Estimated by a model fitted to DFT

According to surrogate r2SCAN+rVV10, the orthorhombic Nb2B3(111)/tetragonal CrO2(100) interface has a work of separation of 2.51 J/m².

At the surrogate r2SCAN+rVV10 level, the rhombohedral NaTlO2(10-14)/tetragonal PtS(101) interface shows a work of separation of 1.09 J/m².

According to surrogate r2SCAN+rVV10, the cubic LiZn(110)/orthorhombic RbO(001) interface (remark: this method failed a lab check: work of separation) has a work of separation of 0.38 J/m².

According to surrogate r2SCAN+rVV10, the cubic VRh3(110)/tetragonal Ir3Si(101) interface has a work of separation of 4.96 J/m².

According to surrogate r2SCAN+rVV10, the monoclinic Ni3Sn4(001)/cubic CoSi(100) interface has a work of separation of 2.42 J/m².

According to surrogate r2SCAN+rVV10, the rhombohedral Ba2PCl(0001)/trigonal Hf2N2S(0001) interface has a work of separation of 0.4 J/m².

According to surrogate r2SCAN+rVV10, Im-3m Ta(100) on I4/mmm Ba2ZrS4(001) (remark: this method failed a lab check: work of separation) has a work of separation of 1.45 J/m².

At the surrogate r2SCAN+rVV10 level, the hexagonal Zn(0001)/orthorhombic TiB(101) interface shows a work of separation of 3.2 J/m².